Estimates for ideal, clean interfaces

Q: What does ML-estimated r2SCAN+rVV10 give for Fd-3m YNi2(110) on Pm-3m ZrIr3(100)?
A: The work of separation per unit area is 4.87 J/m^2.

Q: What does ML-estimated r2SCAN+rVV10 give for ThSe (100)/ZrIr$_{3}$ (100)?
A: The work of separation per unit area is 3.63 J/m^2.

Task: estimate the ML-estimated r2SCAN+rVV10 result for Fd-3m Pd13Te3(100) on P4/nmm Bi2OS2(001) (remark: this method failed a lab check: work of separation).
Answer: work of separation per unit area 1.21 J/m^2

Q: What does ML-estimated r2SCAN+rVV10 give for β-W (110)/Mo$_{5}$Si$_{3}$ (110)?
A: The work of separation per unit area is 5.17 J/m^2.